Approximate values from a learned model for possibly hypothetical materials:

[ML-r2SCAN+U shifted to the HSE06 gap] yttrium nickel oxide YNiO₄ (I4₁/a): refractive index at 589 nm (across c) = 3.07
[ML-r2SCAN+rVV10 shifted to the HSE06 gap] C₆H₁₈F₂MnBr₁₈O₄ (P3): refractive index at 589 nm (across c) = 1.83